Estimates for ideal, clean interfaces

thallium(0001) (P6$_{3}$/mmc)/MgMoN$_{2}$(0001) (P6$_{3}$/mmc) junction / ML-predicted r²SCAN+rVV10 (remark: this method failed a lab check: work of separation) / work of separation (WoS): 1.48 J/m²
Fm-3m LaH2(110) on Cc Ga2Se3(010) / ML-predicted r²SCAN+rVV10 (remark: this method failed a lab check: work of separation) / work of separation (WoS): 1.83 J/m²
Pnnm CrB4(001) on Pm-3m Pd3Sn(111) / ML-predicted r²SCAN+rVV10 / work of separation (WoS): 3.13 J/m²
CuMnAs(100) (P4/nmm)/tantalum diantimonide (10$\bar{1}$) (C2/m) junction / ML-predicted r²SCAN+rVV10 / work of separation (WoS): 1.51 J/m²